the Hg0.6875Zn0.1875Cd0.125Te/CdxMg1−xTe (x = 0.6875) interface on CdTe(001) was studied in ML-HSE06 with spin–orbit coupling (remark: this method failed a lab check), where its valence band offset (first layer relative to the second layer) equals 0.55 eV.